Values estimated by a neural network for known or invented materials (not simulated directly)

amorphous 79.4ZnO-14.8WO₃-5.8Ga₂O₃ (mol%); ML-r2SCAN+rVV10 (remark: a learned potential made the glass); E-modulus: 79 GPa
HC(NH2)2SnBr3 (Amm2); ML-r2SCAN meta-GGA; mh*: 0.299 m_e
monoclinic Sc₆Ga₅Te (C2/m, #12); ML-r2SCAN+rVV10; estimated bandgap energy: 0.00 eV
Ba3Mg2N3 (Cmcm); ML-r2SCAN meta-GGA; heat of formation: -0.60 eV atom⁻¹